Learned estimates of DFT results for materials that may not exist

With ML-r2SCAN+rVV10, we obtain for R-3m As(0001) on I4/mcm CuAl2(110) (remark: this method failed a lab check) a work of separation of 0.95 J/m².
With ML-r2SCAN+rVV10, we obtain for F-43m BeS(110) on P213 FeSi(100) (remark: this method failed a lab check) a work of separation of 1.08 J/m².
With ML-r2SCAN+rVV10, we obtain for orthorhombic Ag₂SO₄(011)/rhombohedral In₅Cl₉(10-11) (remark: this method failed a lab check) a work of separation of 0.59 J/m².
Calculations on tetragonal Cu₂CdSiTe₄(001)/tetragonal FePd(100) with ML-r2SCAN+rVV10 (remark: this method failed a lab check) yield a work of separation of 2.11 J/m².
Calculations on tetragonal LaOBr(001)/cubic SiC₂N₄(111) with ML-r2SCAN+rVV10 (remark: this method failed a lab check) yield a work of separation of 0.41 J/m².
Calculations on cubic PbF₂(111)/zircon-type ThSiO₄(100) with ML-r2SCAN+rVV10 (remark: this method failed a lab check) yield a work of separation of 1.23 J/m².
With ML-r2SCAN+rVV10, we obtain for orthorhombic NiSi(001)/hexagonal MoSe₂(0001), lattice match 2 (remark: this method failed a lab check) a work of separation of 0.63 J/m².
With ML-r2SCAN+rVV10, we obtain for Pnnm RuAs2(010) on F-43m NbRuSb(110) (remark: this method failed a lab check) a work of separation of 2.56 J/m².
Calculations on orthorhombic BaPd(010)/rutile-type CoF₂(100) with ML-r2SCAN+rVV10 (remark: this method failed a lab check) yield a work of separation of 1.07 J/m².
With ML-r2SCAN+rVV10, we obtain for I-42d CdGeAs2(110) on P6/mmm YGa2(0001) (remark: this method failed a lab check) a work of separation of 2.40 J/m².
With ML-r2SCAN+rVV10, we obtain for orthorhombic GeSe(001)/orthorhombic SrN₆(011) (remark: this method failed a lab check) a work of separation of 0.26 J/m².
Calculations on P-4m2 Si3Ge(110) [diamond structure (100)] on Pm-3m BaSnO3(100) with ML-r2SCAN+rVV10 (remark: this method failed a lab check) yield a work of separation of 2.33 J/m².
With ML-r2SCAN+rVV10, we obtain for P213 CoSi(111) on P63/mmc Ru(10-10), fit 3 (remark: this method failed a lab check) a work of separation of 4.98 J/m².
With ML-r2SCAN+rVV10, we obtain for Fm-3m Au(111) on P-3m1 SnSe2(0001) (remark: this method failed a lab check) a work of separation of 0.77 J/m².
Calculations on orthorhombic Cs₂P₃(111)/fcc Cu(100), lattice match 4 with ML-r2SCAN+rVV10 (remark: this method failed a lab check) yield a work of separation of 0.81 J/m².
Calculations on orthorhombic MoO₃(100)/tetragonal InGaAs₂(100) [zincblende (110)] with ML-r2SCAN+rVV10 (remark: this method failed a lab check) yield a work of separation of 0.38 J/m².